Estimates, from a fitted model

# ML-estimated enthalpy of formation ΔH_f [eV/atom]; ML-estimated Debye temperature [K]; ML-estimated Youngs modulus [GPa]
AgPtHF6: -1.46 173 24.5
Cs3NdBrCl3O10: -1.23 195 25.8
Pr2CoH8O8: -1.79 386 71
Y2BAs3: -0.96 313 105
MnCuO4: -1.02 360 67
K6Mn2O5: -1.64 293 40.5
PdGa3: -0.41 301 114
WZn5: 0.03 283 146
As3Se [Im-3]: -0.06 225 49.0
ZnH8Br2O4: -1.08 262 26.2
BaMgSi2O6: -3.32 475 116
Sc5Ge3: -0.96 427 164
VSiO4: -2.78 676 223
ErOF: -4.23 402 192
ScOs1.26B2.74: -0.69 509 386
FeH0.6Cl2.4: -1.03 219 29.0
Ca2Tm2O5: -3.66 428 169
Sr0.47Ca0.53RuO3: -2.07 446 171
Fe2Pt2S7: -0.46 289 89
NiHgBr4: -0.61 118 22.1
Sr(HO)2: -2.01 337 48.4
CsMgBr3: -2.00 137 17.9
Gd2Os7: -0.10 268 250
ZnHfO3 [R-3c]: -2.99 453 220